Surrogate-model predictions

## Mo3B2(100) with a PrPt2(100) overlayer
estimated r2SCAN+rVV10 results
interface separation energy: 3.95 J m-2

## ε-GaSe(0001) with a NbSi2(10-10) overlayer
estimated r2SCAN+rVV10 results
remark: this method failed a lab check: work of separation
interface separation energy: 0.74 J m-2

## PrSF(001) with a W2B(211) overlayer
estimated r2SCAN+rVV10 results
remark: this method failed a lab check: work of separation
interface separation energy: 1.91 J m-2

## Sn(100) with a VTc(100) overlayer
estimated r2SCAN+rVV10 results
interface separation energy: 3.84 J m-2

## Pm-3m Ti3AlC(111) on P-3m1 CaMg2N2(0001)
estimated r2SCAN+rVV10 results
remark: this method failed a lab check: work of separation
interface separation energy: 2.32 J m-2

## P-3m1 AgScSe2(10-10) on P-31m CdAs2O6(10-11)
estimated r2SCAN+rVV10 results
interface separation energy: 1.21 J m-2

## V3B4(001) with a Cu15Si4(100) overlayer
estimated r2SCAN+rVV10 results
interface separation energy: 4.01 J m-2

## CdCN2(01-12) with a Sb2Te3(0001) overlayer
estimated r2SCAN+rVV10 results
interface separation energy: 0.37 J m-2

## Nb3B2(110) with a CoPt(100) overlayer
estimated r2SCAN+rVV10 results
interface separation energy: 5.01 J m-2

## F-43m BeSe(100) on I4/mmm Na4OI2(001)
estimated r2SCAN+rVV10 results
interface separation energy: 0.33 J m-2

## HfB2(10-11) with a PtIn2(110) overlayer
estimated r2SCAN+rVV10 results
interface separation energy: 2.43 J m-2

## Ta2Se3(10-1) with a δ-NbN(100) overlayer
estimated r2SCAN+rVV10 results
interface separation energy: 1.12 J m-2

## Sc4C3(100) with a Ta3Al2C(100) overlayer
estimated r2SCAN+rVV10 results
remark: this method failed a lab check: work of separation
interface separation energy: 3.65 J m-2

## Mo3Ga(110) with a Nb5Si3(110) overlayer
estimated r2SCAN+rVV10 results
interface separation energy: 4.8 J m-2

## ZrGe2(010) with a hexagonal NbN(10-12) overlayer
estimated r2SCAN+rVV10 results
interface separation energy: 3.8 J m-2

## ScPdSb(110) with a TlBr(110) overlayer
estimated r2SCAN+rVV10 results
interface separation energy: 1.08 J m-2

## Cd(0001) on IrO2(110) (rutile structure)
estimated r2SCAN+rVV10 results
remark: this method has passed no lab check, and failed one on pairs that react
work of interfacial separation per unit area: 1.8 J m-2

## YSb(100) with an Os(0001) overlayer
estimated r2SCAN+rVV10 results
interface separation energy: 2.54 J m-2

## TiO2(101) (I4_1/amd) with a ScB2(11-20) overlayer
estimated r2SCAN+rVV10 results
remark: this method failed a lab check: work of separation
interface separation energy: 2.44 J m-2

## P63/mmc AuSn(10-11) on Fm-3m SnF3(100)
estimated r2SCAN+rVV10 results
remark: this method failed a lab check: work of separation
interface separation energy: 0.33 J m-2

## ScRh3(110) with a WC(10-11) overlayer
estimated r2SCAN+rVV10 results
interface separation energy: 4.99 J m-2

## Pm-3m ErMg(100) on Ia-3 Ho2O3(100)
estimated r2SCAN+rVV10 results
remark: this method failed a lab check: work of separation
interface separation energy: 2.62 J m-2

## K(110) coating on scheelite-type HfGeO4(001)
estimated r2SCAN+rVV10 results
remark: this method failed a lab check: a work of adhesion's change between two substrates
work of interfacial separation per unit area: 0.73 J m-2

## P63/mmc Sr(0001) on P-3m1 CaMg2Sb2(0001)
estimated r2SCAN+rVV10 results
remark: this method failed a lab check: work of separation
interface separation energy: 0.87 J m-2

## I-42d AgInSe2(110) on F-43m CdSe(110)
estimated r2SCAN+rVV10 results
interface separation energy: 0.85 J m-2

## P42/mnm IrO2(110) on P-62m Pt2Ge(10-10)
estimated r2SCAN+rVV10 results
interface separation energy: 2.18 J m-2

## TiGe2(010) with a Pd(111) overlayer
estimated r2SCAN+rVV10 results
interface separation energy: 3.6 J m-2

## C2/m As2Te3(001) on Cmc21 K2S3(100)
estimated r2SCAN+rVV10 results
interface separation energy: 0.25 J m-2

## Fm-3m NbN(100) on Fd-3m NdPt2(110)
estimated r2SCAN+rVV10 results
interface separation energy: 2.09 J m-2

## Ra(110) with a hexagonal C(0001) overlayer
estimated r2SCAN+rVV10 results
interface separation energy: 0.48 J m-2

## P6/mmm TaB2(0001) on Pm-3m ScPt(110)
estimated r2SCAN+rVV10 results
interface separation energy: 3.86 J m-2

## Ti2GaC(0001) with an YIr2(110) overlayer
estimated r2SCAN+rVV10 results
interface separation energy: 4.88 J m-2